crystal & space group & system & theory & remark & result \\
\hline
Ba3Zn4Ge2 & C2/m & (20-1) surface & ML-r2SCAN & - & workfunction 2.70 eV \\
Bi2Si4O11 & P2/c & - & ML-HSE06 & - & estimated band gap E_g 5.32 eV \\
Al2CO & R-3m & - & ML-r2SCAN & - & m_h 0.96 m0 \\
monoclinic C4H8CuN2O6 & #14 & - & ML-r²SCAN+U and HSE06 & - & ε_inf 2.54 \\
orthorhombic lead zirconium titanium oxide (Pb15Zr16TiO48) & #44 & - & ML-HSE06 & - & formation energy per atom -2.59 eV atom⁻¹ \\
(201)-oriented monoclinic Ba-Sr-Pt compound Ba3SrPt surface & #12 & - & ML-r²SCAN+rVV10 & - & surface energy γ 0.36 J m⁻² \\
orthorhombic Y3AsO7 & #63 & - & ML-r2SCAN & - & rigidity modulus 100 GPa \\
Be2In3Ga2Si2P9 & Pna21 & - & ML-HSEsol & - & formation energy per atom -0.37 eV atom⁻¹ \\
HfPt on top of HfO2 & - & - & ML-r2SCAN & a learned potential made the glass; this method failed a lab check & Φ_m,eff 3.62 eV \\
hexagonal gadolinium osmium boride (GdOs3B2) & #191 & Gd/B site exchange, charge: 0 & ML-r2SCAN & - & site-exchange energy for two neighboring atoms 5.90 eV \\
a-(Al2O3)0.587(GeO2)0.302(ZrO2)0.111 & - & - & ML-r²SCAN+rVV10 & a learned potential made the glass & density 3.72 g/cm3 \\
Sc3V4Cu3O22 & Fdd2 & - & ML-r2SCAN & - & electron effective mass m* 5.6 m0 \\
a-In12Ge28Te33S27 (at.%) & - & - & ML-r²SCAN+rVV10 & a learned potential made the glass & elastic modulus (E) 27.3 GPa \\
a-Ga9As5Se86 (at.%) & - & - & ML-r²SCAN+D3 & a learned potential made the glass & formation energy E_f -0.06 eV atom⁻¹ \\
a-(HfO2)0.656(MgO)0.251(Al2O3)0.093 & - & - & ML-r²SCAN+rVV10 & a learned potential made the glass & density 7.55 g/cm3 \\
orthorhombic Ca-Sn compound CaSn & #63 & - & ML-r2SCAN & - & bulk resistivity at room temperature 40.5 micro-ohm cm \\
Y3Au2 on 4H-SiC(0001) & - & - & ML-r²SCAN with HSE06 band edges & this method failed a lab check & Φ_Bn 1.18 eV \\
trigonal Y-Pt-Al-Sn compound Y2Pt4AlSn & #164 & - & ML-r2SCAN & - & bulk modulus B 137 GPa \\
cubic magnesium gallium sulfide (MgGa2S4) & #227 & sulfur self-interstitial & ML-HSE06 & further charges may be stable & (+/0) defect level above the top of the valence band 0.86 eV \\
cubic bismuth gallium arsenide (Bi3GaAs4) & #215 & Ga/Bi site exchange, charge: 0 & ML-r²SCAN+rVV10 & - & site-exchange energy for two neighboring atoms 0.31 eV \\
tetragonal zinc beryllium hafnium nitride (ZnBeHf2N4) & #82 & zinc vacancy & ML-HSE06 & further charges may be stable & (0/-) defect level above the top of the valence band 0.91 eV \\
Mo(110)/FeB-type HfSi(210) & - & - & ML-r²SCAN+rVV10 & this method failed a lab check & work of interfacial separation per unit area 4.09 J m⁻² \\
orthorhombic CsK2H24N9 & #72 & - & ML-r²SCAN+rVV10 & - & rigidity modulus 6.7 GPa \\
single-layer MoSi2N4/IrO2(110) & - & - & ML-r²SCAN+rVV10 with HSE06 band edges & this method failed a lab check & Φ_Bn 1.63 eV \\